Machine-learning estimates for known or invented materials (not first-principles results)

Cu2CrB2 (P4/mbm) by ML-DFT (r2SCAN) → formation energy 0.0 eV per atom
R-3m PtCoO2(01-12) on Pnnm FeAs2(101) by ML-r2SCAN+rVV10 with HSE06 band edges (remark: this method failed a lab check) → electron barrier 0.7 eV
Ho2Ni2Bi (010) surface (Cmmm) by an ML model of the study of adsorption in HSE06+D4 (starting from r2SCAN+rVV10's structures) → adsorption energy of CO by HSE06+D4 -2.0 eV
In6PtSi2O8 (Aea2) by ML-r2SCANh → formation energy -1.8 eV per atom
a-Al2O3–SiO2–CaO–P2O5 (27.8 mol% Al2O3, 36.1 mol% SiO2, 25 mol% CaO, 11.1 mol% P2O5) by ML-r2SCAN with HSE06's shift (remark: a learned potential made the glass; this method failed a lab check) → estimated Tauc gap 6.7 eV
Zn(0001) bonded to ThO2(110) by ML-r2SCAN+rVV10 (remark: this method failed a lab check) → work of separation 1.0 J/m²
CsCrV2O7 (P2/c) by ML-r2SCAN+U and HSE06 → electronic permittivity 4.2
body-centered tetragonal In, dilute Rh solute by ML-DFT (r2SCAN) → heat of solution from its element -0.1 eV